Values estimated by a neural network for materials that may not exist (not calculations):

## BaNaTeCl (space group P4/nmm)
ML-r2SCAN + spin-orbit coupling results
r2SCAN gap with the coupling: 2.5 eV

## BiMoInO6 (space group #163)
ML-r2SCAN + spin-orbit coupling results
r2SCAN gap with the coupling: 1.0 eV

## Ra3SrSb2O9 (space group P-1)
ML-r2SCAN + spin-orbit coupling results
r2SCAN gap with the coupling: 3.8 eV

## ordered GeTe0.75S0.25 (space group #31)
ML-r2SCAN + spin-orbit coupling results
r2SCAN gap with the coupling: 0.5 eV

## NbAg2NaSe4 (space group #40)
ML-r2SCAN + spin-orbit coupling results
r2SCAN gap with the coupling: 1.7 eV

## ThCeCs2Fr2Cl12 (space group #23)
ML-r2SCAN + spin-orbit coupling results
r2SCAN gap with the coupling: 1.7 eV

## C12H14O4S3 (space group #2)
ML-r2SCAN + spin-orbit coupling results
r2SCAN gap with the coupling: 2.4 eV

## Ga2MgTe4 (space group #111)
ML-r2SCAN + spin-orbit coupling results
r2SCAN gap with the coupling: 0.8 eV

## CsInSiO4 (space group P-3)
ML-r2SCAN + spin-orbit coupling results
r2SCAN gap with the coupling: 3.6 eV

## Na2GeS3 (space group #14)
ML-r2SCAN + spin-orbit coupling results
r2SCAN gap with the coupling: 3.0 eV

## Au4ZnK2S4 (space group #72)
ML-r2SCAN + spin-orbit coupling results
r2SCAN gap with the coupling: 2.2 eV

## K2ZnV2O7 (space group P42/mnm)
ML-r2SCAN + spin-orbit coupling results
r2SCAN gap with the coupling: 3.6 eV